Machine-learning estimates, not calculations

| crystal | case | functional | remark | result |
|---|---|---|---|---|
| zinc-blende GaAs | nearest-neighbour configuration of the P_As substitutional defect and substitutional Li on the Ga site | ML-estimated HSE06 | shallow levels aren't counted | position of the 0/-1 level above the VBM 0.18 eV |
| α-quartz SiO2 | nearest-neighbor pair of interstitial K and Sb at a Si site | estimated HSE06 | shallow levels aren't counted | location of ε(0/-2) above the valence band edge 7.03 eV |